Approximate values from a learned model for known or invented materials (not calculations):

ML-r²SCAN run on SrGa2SnN4 (P-42m), temperature: 300 finished: r2SCAN-BTE orientationally averaged lattice thermal conductivity at 300 K in the isotopically pure limit = 15.3 W/m·K
ML-r²SCAN run on YScSe3 (Cmcm) finished: r2SCAN-BTE orientationally averaged lattice thermal conductivity at 300 K in the isotopically pure limit = 2.13 W/m·K